Ac2CaMoO6 (P-1, #2), (1-11) facet / ML-r²SCAN+U / direction-averaged surface stress (tensile positive) 0.57 N/m
V2Cu2In (P4/mbm), (100) surface / ML-r2SCAN meta-GGA / direction-averaged surface stress (tensile positive) 1.30 N/m
NdIrSi (P4/nmm, #129), (001) facet / ML-r2SCAN meta-GGA / direction-averaged surface stress (tensile positive) 1.08 N/m
Rh3SbO2 (C2/c), (13-3) surface / ML-r2SCAN meta-GGA / direction-averaged surface stress (tensile positive) 1.70 N/m